{"formula": "cubic Zn-Ru-Be-Sn compound ZnRuBeSn", "sg": "F-43m, cubic", "xc": "ML-r2SCAN", "mean atomic volume [A^3/atom]": 14.3}
{"formula": "HoAl3Si3", "sg": "R-3", "xc": "ML-r2SCAN", "mean atomic volume [A^3/atom]": 20.8}
{"formula": "Rb3Sc2TiTe6", "sg": "C2/m", "xc": "ML-r²SCAN+rVV10", "mean atomic volume [A^3/atom]": 33.2}
{"formula": "Mg2SnI6", "sg": "R3m", "xc": "ML-r²SCAN+rVV10", "mean atomic volume [A^3/atom]": 36.8}